Estimates, from a fitted model

For each compound: ML-estimated Debye temperature [kelvin]; ML-estimated formation enthalpy [eV per atom]; ML-estimated compression modulus [GPa]
Dy3Al5O12 garnet 640 -3.7 187
Nd2SOF2 366 -3.8 114
Na3Gd3WO9 356 -2.9 91
Bi2CuEu 148 -0.53 45.5
orthorhombic MnAg2S2 [Pnma] 204 -0.46 59
Ni3Al0.9Ga0.1 458 -0.41 175
MgGeAu 248 -0.34 92
Ag4MoRh 255 0.17 147
tetragonal Fe2.15Pt0.05Ni4.95B2 [P4/mbm] 442 -0.24 214
Mn3.76Ge0.24 430 -0.07 129
hexagonal CuC6 [P6/mmm] 553 0.33 120
DyRe2GeC 293 -0.40 185
Rb3InP2 170 -0.50 20.1
CaSi2(TmO4)2 502 -3.6 137
YbBe2 354 -0.07 68
CrSnTe3 181 -0.31 33.2